Estimated by a model fitted to DFT

Task: estimate the surrogate HSE06 result for Mo substituting for Hf beside substitutional Ag on the Hf sublattice in monoclinic HfO2.
Answer: complex binding energy for total charge -4 -0.49 eV